Values estimated by a neural network for materials that may not exist (not simulated directly)

ML-r2SCAN+rVV10 and r2SCAN predicts that KSnAs in P63mc has a largest longitudinal piezoelectric voltage constant of 42 mV m/N.
ML-r²SCAN gives AlGa7Ag8S8O8 in Cc a largest longitudinal piezoelectric voltage constant of 94 mV m/N.
ML-r²SCAN gives V2O5 in Cm a largest longitudinal piezoelectric voltage constant of 186 mV m/N.
ML-r²SCAN gives BaAu2(SO4)4 in Fdd2 a largest longitudinal piezoelectric voltage constant of 49 mV m/N.
ML-r2SCAN+U and HSE06 gives Ga2SbInO6 in R3 a largest longitudinal piezoelectric voltage constant of 101 mV m/N.
ML-r2SCAN+rVV10 and r2SCAN gives TlGeCl3 in R3m a largest longitudinal piezoelectric voltage constant of 274 mV m/N.
ML-r²SCAN gives Zn3P2S8 in P-4n2 a largest longitudinal piezoelectric voltage constant of 5 mV m/N.
ML-r2SCAN+rVV10 and r2SCAN predicts that CdInPS in R3m has a largest longitudinal piezoelectric voltage constant of 29 mV m/N.
ML-r²SCAN predicts that ZrPtGe in F-43m has a largest longitudinal piezoelectric voltage constant of 5 mV m/N.
ML-r2SCAN+rVV10 and r2SCAN gives ZnIn3Ga7Te4Se10 in F222 a largest longitudinal piezoelectric voltage constant of 18 mV m/N.
ML-r²SCAN gives BaSnGe3O9 in P-6c2 a largest longitudinal piezoelectric voltage constant of 9 mV m/N.
ML-r²SCAN gives CaZn3O4 in Pmn21 a largest longitudinal piezoelectric voltage constant of 195 mV m/N.